| Crystal | Space group | Method | Result |
|---|---|---|---|
| tetragonal OsCo2GaN | P4/mmm | ML-DFT-r2SCAN | plasma frequency 2.87 eV |
| Zr8Mo2Mn | P3 | ML-DFT-r2SCAN | plasma frequency 2.02 eV |
| tetragonal La9Cu4Si12Pt2 | I-42m | ML-DFT-r2SCAN | plasma frequency 2.12 eV |
| triclinic YRh12Pt6 | P1 | ML-DFT-r2SCAN | plasma frequency 3.64 eV |
| NdRhIn2 | Cmcm | ML-DFT-r2SCAN | plasma frequency 3.94 eV |
| tetragonal YRuRhSi2 | I-4m2 | ML-r2SCAN, from the Fermi surface | mean free-carrier plasma frequency ωpl 4.93 eV |
| rhombohedral Eu6GeO12 | R-3 | ML-DFT-r2SCAN | plasma frequency 0.47 eV |
| YSb3AsRh6 | P-1 | ML-DFT-r2SCAN | plasma frequency 2.53 eV |
| orthorhombic La6Al3Si2Ag | Cmcm | ML-DFT-r2SCAN | plasma frequency 1.76 eV |
| hexagonal BaSc2Au4In | P63mc | ML-DFT-r2SCAN | plasma frequency 2.91 eV |
| rhombohedral Sr5La10Mg5Co3Ni2 | R-3m | ML-DFT-r2SCAN | plasma frequency 1.89 eV |
| tetragonal TiFeGa2 | P4/mmm | ML-DFT-r2SCAN | plasma frequency 3.27 eV |
| cubic ordered Hf0.5Ti0.5Cu | Fm-3m | ML-DFT-r2SCAN | plasma frequency 3.66 eV |
| monoclinic Fe3Ir2 | C2/m | ML-DFT-r2SCAN | plasma frequency 3.56 eV |
| hexagonal Al10Ga3Te3 | P-62m | ML-DFT-r2SCAN | plasma frequency 4.92 eV |
| BaMgAg4Ir2 | R3m | ML-DFT-r2SCAN | plasma frequency 3.62 eV |